ML-r²SCAN predicts that S3SbY in C2 has a bulk modulus of 21.9 GPa.
ML-HSE06+SOC gives an In0.1875Ga0.8125As0.25Sb0.75/InSb0.5625As0.4375 heterostructure on a (001) InAs substrate (remark: this method failed a lab check) an electron barrier from the first layer into the second of -0.26 eV.
ML-r²SCAN gives CaGa2O4 (monocalcium gallate) in C2 a hole mass of 5.6 m_e.
ML-r²SCAN predicts that a dilute As solute in Mn in I-43m has a heat of solution from its element of -0.68 eV.